Properties predicted by machine learning for real and hypothetical materials (not first-principles results):

Ba2Ca2In7Cu2As4Au3 in P-4m2 by ML-DFT-r2SCAN -> colour parameter L* 75.6
TmNiAl in Pnma by ML-DFT-r2SCAN (remark: probably metallic, and in good metals electrons carry most of the heat) -> minimum lattice thermal conductivity κ_min 0.739 W/(m K)
Ba2Na2O3 in P21/c by ML-r2SCAN with spin–orbit coupling -> r2SCAN gap with SOC 3.08 eV
Cd15Te2SeS12 in Cm by ML-r2SCAN+rVV10 -> single-crystal elastic constant C11 85 GPa
Cr2ZnSbO6 in P1 by ML-r2SCAN+U -> maximum spin moment within an atomic sphere 2.66 μ_B
Sr3Mg4Pd4 in Immm by ML-DFT-r2SCAN -> g(EF) 0.378 per eV per atom
VNiTe48Pd7Rh7 in I-4m2 by ML-r2SCAN+rVV10 -> reflectance at a wavelength of 550 nm 60.2 %
ScBPtCu in F-43m by ML-DFT-r2SCAN -> reflectance at a wavelength of 650 nm 55.8 %
Th4AlP3 in P2/c by ML-r2SCAN+rVV10 -> theoretical density 8.40 g/cm³
Mg5Sc in Cmmm by ML-DFT-r2SCAN -> S-wave velocity VS 3.31 km s⁻¹
Au2HfCa2 in Pmmn by ML-DFT-r2SCAN -> reflectance at a wavelength of 450 nm 51.5 %
PdPt2LaSi in P4/nmm by ML-DFT-r2SCAN -> position of the reflectivity dip 513 nm